Machine-learning estimates for possibly hypothetical materials:

Al6Ge6O11F20 (space group #2)
functional: ML-r2SCAN+rVV10
mean sound speed: 4.35 km/s

Dy2Y2Ti2Ni2Te5S5 (space group #36)
functional: ML-r2SCAN
mean sound speed: 2.60 km/s

NbVMoPd4W15 (space group #160)
functional: ML-r2SCAN
mean sound speed: 3.05 km/s

C13H9CdNO4 (space group C2/c)
functional: ML-r2SCAN+rVV10
mean sound speed: 2.13 km/s

Sr2Ni (space group #12)
functional: ML-r2SCAN+rVV10
mean sound speed: 1.84 km/s

Ta4Si3 (space group #63)
functional: ML-r2SCAN
mean sound speed: 3.33 km/s

InSbS2 (space group Pnma)
functional: ML-r2SCAN+rVV10
mean sound speed: 2.23 km/s

CaAlIn13PdPt (space group #65)
functional: ML-r2SCAN
mean sound speed: 1.62 km/s

Er2TlBiP4O12 (space group #1)
functional: ML-r2SCAN+rVV10
mean sound speed: 2.43 km/s

Sr2MgCu3As4 (space group #115)
functional: ML-r2SCAN
mean sound speed: 2.88 km/s

SrPd2Cl8 (space group #12)
functional: ML-r2SCAN
mean sound speed: 1.61 km/s

VOF3 (space group #19)
functional: ML-r2SCAN
mean sound speed: 2.55 km/s

Zn5Ru (space group #123)
functional: ML-r2SCAN
mean sound speed: 2.76 km/s

Co3Ag5Mo5Rh2 (space group #63)
functional: ML-r2SCAN
mean sound speed: 2.69 km/s

CaPd3Sb (space group Imma)
functional: ML-r2SCAN
mean sound speed: 2.05 km/s

Mg3Ta2Cu (space group #65)
functional: ML-r2SCAN
mean sound speed: 2.70 km/s

Zr2TiInCu2Al3 (space group #160)
functional: ML-r2SCAN
mean sound speed: 3.95 km/s

CaZr2Zn6Ru3Au3 (space group #123)
functional: ML-r2SCAN
mean sound speed: 2.55 km/s

AgSb4Sn (space group #12)
functional: ML-r2SCAN
mean sound speed: 1.83 km/s

Sr3La6Zn3Ga2Bi4 (space group #26)
functional: ML-r2SCAN
mean sound speed: 2.18 km/s

HfNiAuAl (space group #164)
functional: ML-r2SCAN
mean sound speed: 2.84 km/s

Nb6InAl5 (space group #2)
functional: ML-r2SCAN
mean sound speed: 3.65 km/s

C18H10Cl2N2S2 (space group #2)
functional: ML-r2SCAN+rVV10
mean sound speed: 2.13 km/s

La2Al3Si (space group #191)
functional: ML-r2SCAN
mean sound speed: 3.94 km/s

B2H4N8O2Rb2 (space group P21/c)
functional: ML-r2SCAN+rVV10
mean sound speed: 2.33 km/s

RuPd2Ni3 (space group #123)
functional: ML-r2SCAN
mean sound speed: 3.18 km/s

CaMnCoP2 (space group #119)
functional: ML-r2SCAN
mean sound speed: 3.44 km/s

C12H12CdBr2N6 (space group #2)
functional: ML-r2SCAN+rVV10
mean sound speed: 1.84 km/s

TaCo6Be (space group #189)
functional: ML-r2SCAN
mean sound speed: 2.74 km/s

CsCdIBr2 (space group #123)
functional: ML-r2SCAN
mean sound speed: 1.76 km/s

InS (space group Pnnm)
functional: ML-r2SCAN+rVV10
mean sound speed: 2.26 km/s

Ba6TiAl3Ga4 (space group R3m)
functional: ML-r2SCAN
mean sound speed: 2.15 km/s